Values estimated by a neural network for real and hypothetical materials (not calculations):

compound & symmetry & method & cohesion energy calculated with SO coupling [eV atom⁻¹] \\
\hline
Mg$_{4}$ZrIn$_{7}$ & P$\bar{3}$m1, trigonal & ML-r2SCAN meta-GGA & 2.51 \\
MgTlIn$_{2}$Br$_{4}$ & P2/m, monoclinic & ML-r²SCAN+rVV10 & 2.65 \\